# Learned estimates of DFT results for materials that may not exist

ML-r2SCAN run on Cd6In3Cu12Pd4Au3 in Pmmn finished: imaginary part of the interband dielectric function at 5 eV = 5.1
ML-r2SCAN run on NdSeNa in P63mc finished: imaginary part of the interband dielectric function at 5 eV = 5.4
ML-r2SCAN run on Y2AgAu3Pb4 in P-4m2 finished: imaginary part of the interband dielectric function at 5 eV = 5.9
ML-r2SCAN run on Mg6Cd11Hg3Pd4Au4 in Cm finished: imaginary part of the interband dielectric function at 5 eV = 3.1
ML-r2SCAN run on SrBaFeAl in F-43m finished: imaginary part of the interband dielectric function at 5 eV = 3.0
ML-r2SCAN+rVV10 run on BaTl2SnAs2 in P21 finished: imaginary part of the interband dielectric function at 5 eV = 7.3
ML-r2SCAN run on Nb13Co3 in Amm2 finished: imaginary part of the interband dielectric function at 5 eV = 15
ML-r2SCAN run on BaRu2SnSb in P21/m finished: imaginary part of the interband dielectric function at 5 eV = 6.7
ML-r2SCAN run on ZnCa6Hf in P4/mmm finished: imaginary part of the interband dielectric function at 5 eV = 3.0
ML-r2SCAN run on Y2Pd4Al3 in Cmce finished: imaginary part of the interband dielectric function at 5 eV = 6.9
ML-r2SCAN run on Ta9Co21Ge8B4Te21 in R-3m finished: imaginary part of the interband dielectric function at 5 eV = 10
ML-r2SCAN run on Al2AgAu in P4/mmm finished: imaginary part of the interband dielectric function at 5 eV = 3.3
ML-r2SCAN run on KYAu4 in P6/mmm finished: imaginary part of the interband dielectric function at 5 eV = 5.3
ML-r2SCAN run on InRh5Sn6 in Pmm2 finished: imaginary part of the interband dielectric function at 5 eV = 12
ML-r2SCAN run on Hf7Sc5AlS16 in Cmm2 finished: imaginary part of the interband dielectric function at 5 eV = 6.5
ML-r2SCAN run on Co7CuLa2 in I4/mmm finished: imaginary part of the interband dielectric function at 5 eV = 6.6
ML-r2SCAN run on SmNbSi2Pd in I4/mmm finished: imaginary part of the interband dielectric function at 5 eV = 9
ML-r2SCAN run on CaRuAs3 in I4mm finished: imaginary part of the interband dielectric function at 5 eV = 9
ML-r2SCAN run on RhPd3Ga2 in C2/m finished: imaginary part of the interband dielectric function at 5 eV = 6.4
ML-r2SCAN run on Ir4Zn3 in R-3 finished: imaginary part of the interband dielectric function at 5 eV = 7.5
ML-r2SCAN run on Sc9PtAs2 in P4/mmm finished: imaginary part of the interband dielectric function at 5 eV = 9
ML-r2SCAN run on BaAlGe in P-6m2 finished: imaginary part of the interband dielectric function at 5 eV = 6.9
ML-r2SCAN run on BaMnAuSi in P-6m2 finished: imaginary part of the interband dielectric function at 5 eV = 6.2
ML-r2SCAN run on Ca2Ag4In5 in Immm finished: imaginary part of the interband dielectric function at 5 eV = 3.5
ML-r2SCAN run on ZrZn7Fe5B3Ru in C2 finished: imaginary part of the interband dielectric function at 5 eV = 10
ML-r2SCAN run on Sr3Ga4Al4 in Immm finished: imaginary part of the interband dielectric function at 5 eV = 4.7
ML-r2SCAN+rVV10 run on Ba2LaGaSn2Pd6 in F-43m finished: imaginary part of the interband dielectric function at 5 eV = 6.7
ML-r2SCAN run on ordered CaMg4.5Zn4.5N3 in C2/m finished: imaginary part of the interband dielectric function at 5 eV = 4.9
ML-r2SCAN run on TaMo3W2C2 in Amm2 finished: imaginary part of the interband dielectric function at 5 eV = 16
ML-r2SCAN run on Y2ZnB10 in Pbam finished: imaginary part of the interband dielectric function at 5 eV = 8.5
ML-r2SCAN run on RaMg2P4Pd4 in P4/mmm finished: imaginary part of the interband dielectric function at 5 eV = 7.1
ML-r2SCAN run on TaPdCuIn in P2 finished: imaginary part of the interband dielectric function at 5 eV = 11